Properties predicted by machine learning for real and hypothetical materials (not simulated directly).

Li₃Cu₃Sb₂PO₁₂ (Pna2₁) | ML-DFT-r2SCAN | static dielectric constant κ 10.7
AgSc(GeO₃)₂ (C2/c) | ML-DFT-r2SCAN | static dielectric constant κ 11.2
ScGa₃(CoO₃)₄ (P4) | ML-r2SCAN, with HSE06's ε∞ | static dielectric constant κ 11.4
Ba₃B₂N₄ (barium nitridoborate) (Pm3̄m) | ML-DFT-r2SCAN | static dielectric constant κ 20.7
KI (potassium iodide) (C2/m) | ML-r2SCAN and r2SCAN+rVV10 | static dielectric constant κ 5.19
Mg₃PN (P4/mbm) | ML-DFT-r2SCAN | static dielectric constant κ 31.1
ordered Na₀.₁₂₅Li₀.₈₇₅TcO₄ (Imm2) | ML-DFT-HSE06 | static dielectric constant κ 6.04
Ni3Mn3V4O16 (C2) | ML-r2SCAN+U and HSE06 | static dielectric constant κ 11.8
BaSr₂In₄HgSe₁₀ (C2/c) | ML-DFT-r2SCAN | static dielectric constant κ 16.3
Ca₈PtSi₂O₁₄ (C2) | ML-DFT-r2SCAN | static dielectric constant κ 14.2
Tl₃Te₄AsS₂ (R3m) | ML-r2SCAN and r2SCAN+rVV10 | static dielectric constant κ 51.4
RaGeO3 (C2/c) | ML-DFT-r2SCAN | static dielectric constant κ 8.4
Ba₂FeInO₅ (Imma) | ML-r2SCAN+U and HSE06 | static dielectric constant κ 17.8
CdSb2O6 (P321) | ML-DFT-r2SCAN | static dielectric constant κ 11.0
Mn3SiSe5 (P21) | ML-r2SCAN and r2SCAN+rVV10 | static dielectric constant κ 11.0
CaTiRuO5 (C2/c) | ML-r2SCAN and HSE06 | static dielectric constant κ 43.7